Estimates from a network trained on simulations for materials that may not exist.

| compound | symmetry | functional | largest longitudinal g [mV m/N] |
|---|---|---|---|
| CuZn₃O₄ | P3m1, No. 156 | ML-r²SCAN | 82 |
| Nb9VO25 | I-4 | ML-r²SCAN | 9 |
| Cu₄Sb₃AlS₈ | P1, No. 1 | ML-r²SCAN | 40 |
| LiCu₂NbS₄ | P3₁, No. 144 | ML-r2SCAN+rVV10 and r2SCAN | 57 |
| K2ZnI4 | P21 | ML-r2SCAN+rVV10 and r2SCAN | 266 |
| Ga₄SnO₇ | Pmn2₁, No. 31 | ML-r²SCAN | 211 |
| Ta9SbO25 | I-4 | ML-r²SCAN | 6 |
| CuAlTeS | Cc, No. 9 | ML-r²SCAN | 16 |
| Sr₂Ca₂BiSbO | I4mm, No. 107 | ML-r2SCAN+rVV10 and r2SCAN | 41 |
| ScBS₃ | Pna2₁, No. 33 | ML-r²SCAN | 26 |
| Fr₂LaInO₅ | Cmc2₁, No. 36 | ML-r²SCAN | 48 |
| SrAg₂SnSe₃S | P1, No. 1 | ML-r2SCAN+rVV10 and r2SCAN | 74 |
| Cd₂SnSe₄ | I-4, No. 82 | ML-r2SCAN+rVV10 and r2SCAN | 75 |
| Cd2TeS | P-4m2 | ML-r²SCAN | 53 |
| Sr₂Be₄V₆O₂₁ | Cm, No. 8 | ML-r²SCAN | 70 |
| PtTeWO₆ | P4₂nm, No. 102 | ML-PBEsol+U | 39 |